Rough figures, taken from calculations and perturbed at random.

If approximate r²SCAN is used for Tl in the Ta matrix (T = 750 K), the resulting segregation energy at the deepest site is about -0.25 eV.
The approximate r²SCAN segregation energy at the deepest site for P in Pd at 400 K is -1.8 eV.
Note on Pt in Co at 900 K: segregation energy at the deepest site with approximate r²SCAN is -0.90 eV.
At the approximate r²SCAN level, the segregation energy at the deepest site for Cr in the Al matrix (T = 850 K) is -0.48 eV.
We consider Sn in the Ag matrix (T = 500 K), for which the approximate r²SCAN segregation energy at the deepest site is about -0.01 eV.
Density functional theory with approximate r²SCAN puts the segregation energy at the deepest site for Sn in Ti at 600 K at about -0.32 eV.
Based on approximate r²SCAN, the segregation energy at the deepest site for Mn in the Al matrix (T = 900 K) is estimated at -0.40 eV.
If you need the segregation energy at the deepest site for Ru in the Pt matrix (T = 750 K), approximate r²SCAN gives about -0.2 eV.
At the approximate r²SCAN level, the segregation energy at the deepest site for Mg in W at 900 K is about -1.10 eV.
The value we adopt for the approximate r²SCAN segregation energy at the deepest site of Si in Cu at 800 K is -0.55 eV.
The short answer is that the approximate r²SCAN segregation energy at the deepest site for In in the Mo matrix (T = 750 K) is about -1.3 eV.
Applied to I in the Mo matrix (T = 600 K), approximate r²SCAN gives the segregation energy at the deepest site as -2.47 eV.
Estimated segregation energy at the deepest site for Os in the Au matrix (T = 900 K) (approximate r²SCAN): about -0.1 eV.
Here the segregation energy at the deepest site for Zr in the Cu matrix (T = 500 K) is given by approximate r²SCAN as about -1.3 eV.
Our approximate r²SCAN estimate of the segregation energy at the deepest site for Au in the Al matrix (T = 750 K) is about -0.9 eV.
This section concerns Mg in Ti at 900 K, whose segregation energy at the deepest site in approximate r²SCAN is about -0.05 eV.
The segregation energy at the deepest site obtained with approximate r²SCAN for Zr in the Au matrix (T = 450 K) is 0.13 eV.
Question: For P in the Co matrix (T = 400 K), what is the segregation energy at the deepest site in approximate r²SCAN? Answer: -1.3 eV.
